Estimates for ideal, clean interfaces

Crystal & Theory & Remark & Result \\
\hline
film of tetragonal Pt$_2$Si (101) on cubic TiRu (100) & ML-r2SCAN+rVV10 & - & separation work 4.12 J m⁻² \\
film of cubic TaC (100) on rhombohedral MoS$_2$ (0001) & ML-r2SCAN+rVV10 & this method failed a lab check: work of separation & separation work 0.73 J m⁻² \\
film of WC-type ZrTe (10$\bar{1}$1) on hexagonal WB$_2$ (0001) & ML-r2SCAN+rVV10 & - & separation work 3.55 J m⁻² \\
film of hexagonal Sc$_5$Si$_3$ (0001) on cubic CaS (100) & ML-r2SCAN+rVV10 & this method failed a lab check: work of separation & separation work 1.05 J m⁻² \\
MoB (112) (α-MoB type)/Be (0001) interface & ML-r2SCAN+rVV10 & this method has passed no lab check, and failed one on pairs that react & ideal work of separation (W$_{sep}$) 3.64 J m⁻² \\
Pb-ended PbTiO$_3$ (100) (tetragonal perovskite type)/Mg (0001) interface & ML-r2SCAN+rVV10 & this method failed a lab check: a work of adhesion's change between two substrates & ideal work of separation (W$_{sep}$) 0.65 J m⁻² \\
film of rhombohedral SrCN$_2$ (01$\bar{1}$2) on cubic InSb (100) & ML-r2SCAN+rVV10 & - & separation work 0.44 J m⁻² \\
film of orthorhombic Nb$_3$B$_4$ (001) on Fe2P-type Pd$_2$Si (0001) & ML-r2SCAN+rVV10 & - & separation work 4.19 J m⁻² \\
film of cubic TbHg (100) on MgCu2-type ZrW$_2$ (100) & ML-r2SCAN+rVV10 & - & separation work 3.74 J m⁻² \\
P63mc MoN(10-10) on Cmcm YGe3(010) & ML-r2SCAN+rVV10 & - & separation work 2.74 J m⁻² \\
Pmmn Cu3Sn(001) on P-3m1 MgI2(0001) & ML-r2SCAN+rVV10 & this method failed a lab check: work of separation & separation work 0.23 J m⁻² \\
film of orthorhombic Sn$_2$S$_3$ (001) on hexagonal MgTe (10$\bar{1}$0) & ML-r2SCAN+rVV10 & - & separation work 0.27 J m⁻² \\
film of oP$_{10}$-CrB$_4$ (101) on spinel MgSc$_2$S$_4$ (100) & ML-r2SCAN+rVV10 & this method failed a lab check: work of separation & separation work 1.3 J m⁻² \\
Fm-3m Ag(111) on I41/amd Sn(110) & ML-r2SCAN+rVV10 & - & separation work 1.61 J m⁻² \\
P63/mmc Tm(0001) on P42/mnm IrO2(110) & ML-r2SCAN+rVV10 & - & separation work 6.28 J m⁻² \\
film of SnSe (010) (Cmcm) on cubic HfO$_2$ (111) & ML-r2SCAN+rVV10 & - & separation work 0.43 J m⁻² \\